{"formula": "HfAuIrAl", "sg": "Cm", "xc": "ML-r²SCAN", "remark": "without LO-TO splitting", "highest optical phonon frequency at Γ [cm⁻¹]": 289}
{"formula": "Mn2SiTeF6", "sg": "Fdd2", "xc": "ML-r2SCAN+U", "remark": "without LO-TO splitting", "highest optical phonon frequency at Γ [cm⁻¹]": 774}
{"formula": "LaCoInO5", "sg": "R-3", "xc": "ML-r2SCAN+U", "remark": "without LO-TO splitting", "highest optical phonon frequency at Γ [cm⁻¹]": 667}
{"formula": "Mn3ZrS6", "sg": "R-3", "xc": "ML-r²SCAN", "remark": "without LO-TO splitting", "highest optical phonon frequency at Γ [cm⁻¹]": 342}
{"formula": "Cs2CdSnSe5", "sg": "P1", "xc": "ML-r2SCANh", "remark": "without LO-TO splitting", "highest optical phonon frequency at Γ [cm⁻¹]": 288}
{"formula": "CH8AsN3O4", "sg": "P21/c", "xc": "ML-r2SCAN+rVV10", "remark": "without LO-TO splitting", "highest optical phonon frequency at Γ [cm⁻¹]": 3628}
{"formula": "W3Ni20P6", "sg": "Fm-3m", "xc": "ML-r²SCAN", "remark": "without LO-TO splitting", "highest optical phonon frequency at Γ [cm⁻¹]": 466}
{"formula": "MgTl4Te7", "sg": "P1", "xc": "ML-HSEsol", "remark": "without LO-TO splitting", "highest optical phonon frequency at Γ [cm⁻¹]": 263}
{"formula": "Cs3YMgZnTe5", "sg": "I-42d", "xc": "ML-r²SCAN", "remark": "without LO-TO splitting", "highest optical phonon frequency at Γ [cm⁻¹]": 257}
{"formula": "Hf2TiS6", "sg": "P1", "xc": "ML-r2SCAN+rVV10", "remark": "without LO-TO splitting", "highest optical phonon frequency at Γ [cm⁻¹]": 367}
{"formula": "BaAl3CuPb2", "sg": "Pm-3m", "xc": "ML-r²SCAN", "remark": "without LO-TO splitting", "highest optical phonon frequency at Γ [cm⁻¹]": 283}
{"formula": "Sr2PtIrO6", "sg": "C2", "xc": "ML-PBEsol+U", "remark": "without LO-TO splitting", "highest optical phonon frequency at Γ [cm⁻¹]": 680}